Rough figures, taken from calculations and perturbed at random

Q: What does approximate HSE06 give for the Cl-P pair (Cl_{C}–P_{Si}) in 4H-carborundum?
A: The complex binding energy (positive = bound) for (Cl_{C}-P_{Si})^+3 formed from Cl_{C}^+2 + P_{Si}^+1 is -0.25 eV.

Task: estimate the approximate HSE06 result for the In-Si pair (In_{Ga}–Si_{Ga}) in wurtzite gallium mononitride.
Answer: complex binding energy (positive = bound) for neutral pair from neutral constituents 0.03 eV

Task: estimate the approximate HSE06 result for Ba on Hf's site next to Ca on Hf's site in monoclinic HfO2 in P21/c (remark: the host may rearrange around Ba_Hf–Ca_Hf(+1); a lower state of Ba_Hf–Ca_Hf(+1) may be missing; the host may rearrange around Ba_Hf–Ca_Hf(0)).
Answer: ε(+1/0) − E_v 0.37 eV